ML estimates for real and hypothetical materials (not simulated directly):

WKRbSe$_{4}$ (space group Imma) | ML-r2SCAN+rVV10 | m$_{e}$*: 1.16 mₑ
thallic chloride (TlCl$_{3}$) (space group Pnma) | ML-r2SCAN+rVV10 | m$_{e}$*: 0.46 mₑ
Sn$_{2}$CsNaF$_{6}$ (space group Amm2) | ML-r2SCAN | m$_{e}$*: 0.85 mₑ
Tl3MnFe2F9 (space group P-3m1) | ML-r2SCAN+U | m$_{e}$*: 0.51 mₑ
Na2LiGaF6 (space group P21/c) | ML-r2SCAN | m$_{e}$*: 0.63 mₑ
BeMgK$_{2}$P$_{2}$ (space group Ibam) | ML-HSE06 with spin-orbit coupling where it matters | m$_{e}$*: 0.47 mₑ
LiSr4Ta3O12 (space group Im-3m) | ML-r2SCAN | m$_{e}$*: 0.76 mₑ
Ba3CuPtO6 (space group R-3c) | ML-r2SCAN | m$_{e}$*: 16.7 mₑ
K3Sr2USe6 (space group C2/m) | ML-r2SCAN+rVV10 | m$_{e}$*: 7.7 mₑ
Li$_{2}$CsBr$_{3}$ (space group Immm) | ML-r2SCAN+rVV10 | m$_{e}$*: 0.39 mₑ
Sn$_{7}$Y$_{2}$Li$_{28}$S$_{31}$ (space group C2/m) | ML-r2SCAN | m$_{e}$*: 0.81 mₑ
Y$_{4}$Ca$_{3}$BaS$_{6}$O$_{4}$ (space group C2/m) | ML-r2SCAN+rVV10 | m$_{e}$*: 0.68 mₑ
AgK$_{4}$PO$_{4}$ (space group P2$_{1}$/m) | ML-HSE06 with spin-orbit coupling where it matters, over all directions | m$_{e}$*: 0.84 mₑ
Na2MgMnMo3F24 (space group P-1) | ML-r2SCAN+U | m$_{e}$*: 22.2 mₑ
Sc6RhO12 (space group Pbcn) | ML-r2SCAN | m$_{e}$*: 10.9 mₑ
SrY2O4 (space group Pnma) | ML-r2SCAN | m$_{e}$*: 0.77 mₑ
Al2AsP (space group P-4m2) | ML-r2SCAN | m$_{e}$*: 0.31 mₑ
Rb$_{2}$W$_{3}$O$_{12}$Te (space group P31c) | ML-r2SCAN | m$_{e}$*: 4.1 mₑ
C$_{11}$H$_{9}$N$_{3}$O$_{4}$ (space group P2$_{1}$/m) | ML-r2SCAN+rVV10 | m$_{e}$*: 6.0 mₑ
Ca4As2S (space group Fd-3m) | ML-r2SCAN+rVV10 | m$_{e}$*: 0.47 mₑ
Rb3DyV2O8 (space group P-3m1) | ML-r2SCAN | m$_{e}$*: 1.63 mₑ
Mg6Tl2CSeS6 (space group P2) | ML-r2SCAN | m$_{e}$*: 0.40 mₑ
In$_{2}$Tm$_{2}$Y$_{4}$AsP$_{2}$N$_{5}$ (space group P2$_{1}$/c) | ML-r2SCAN+rVV10 | m$_{e}$*: 0.75 mₑ
Dy3ScIn3CuSnSe13 (space group P63) | ML-r2SCAN | m$_{e}$*: 0.50 mₑ
Ta3SBr6Cl (space group I-42m) | ML-r2SCAN+rVV10 | m$_{e}$*: 2.72 mₑ
Sc$_{2}$Sr$_{6}$I$_{3}$N$_{6}$Cl$_{6}$ (space group Pm) | ML-r2SCAN | m$_{e}$*: 6.0 mₑ
Nb$_{2}$Te$_{9}$ (space group P$\bar{1}$) | ML-r2SCAN+rVV10 | m$_{e}$*: 0.99 mₑ
Rb3LiCu2P2 (space group #6) | ML-r2SCAN+rVV10 | m$_{e}$*: 0.43 mₑ
Ca$_{8}$N$_{4}$Se (space group F$\bar{4}$3m) | ML-r2SCAN | m$_{e}$*: 1.74 mₑ
HgCsO$_{4}$ (space group Pc) | ML-r2SCAN | m$_{e}$*: 8.0 mₑ
CsNpO6W (space group Imma) | ML-r2SCAN | m$_{e}$*: 1.46 mₑ
OsRb$_{4}$O$_{4}$ (space group Pmmn) | ML-r2SCAN | m$_{e}$*: 21.8 mₑ